Estimates from a network trained on simulations for possibly hypothetical materials

Task: estimate the ML-r²SCAN with HSE06 band edges result for the O self-interstitial (O_i) in SnSi3O8 in Immm (remark: further charges may be stable).
Answer: (+/0) donor level above the valence band 0.86 eV

Q: What does ML-HSE give for Cl on the O site (Cl_O) in yttrium arsenate in I41/amd (remark: further charges may be stable)?
A: The (+/0) donor level above the valence band is 3.69 eV.

Task: estimate the ML-DD-RSH-CAM result for an O vacancy (V_O) in dysprosium disilicate in Fd-3m (remark: further charges may be stable; 4f levels left out).
Answer: (+/0) donor level above the valence band 5.41 eV

Task: estimate the ML-HSE result for interstitial Li in MoTe2 in P63/mmc (remark: further charges may be stable).
Answer: (+/0) donor level above the valence band 1.14 eV